Learned estimates of DFT results for materials that may not exist (not simulated directly)

| Compound | Method | Remark | Result |
|---|---|---|---|
| SrHf0.75Sn0.25O3/SrSnO3 on Sr0.5Pb0.5ZrO3(001) | an ML model of a dielectric-dependent hybrid with spin–orbit coupling | this method failed a lab check | valence band offset of SrHf0.75Sn0.25O3 with respect to SrSnO3 0.03 eV |
| junction between Sr0.5Pb0.5SnO3 and BaTiO3, strained to KTaO3 (001) | an ML model of a dielectric-dependent hybrid with spin–orbit coupling | this method failed a lab check | valence band offset of Sr0.5Pb0.5SnO3 with respect to BaTiO3 0.27 eV |
| β-Al0.75In0.25GaO3/β-Al1.5In0.5O3 on β-AlGaO3(001) | an ML model of a dielectric-dependent hybrid with spin–orbit coupling | this method failed a lab check | valence band offset of β-Al0.75In0.25GaO3 with respect to β-Al1.5In0.5O3 0.19 eV |
| LaAl0.75Sc0.25O3/AgSbO3 on SrTiO3(001) | an ML model of a dielectric-dependent hybrid with spin–orbit coupling | this method failed a lab check | valence band offset of LaAl0.75Sc0.25O3 with respect to AgSbO3 -0.68 eV |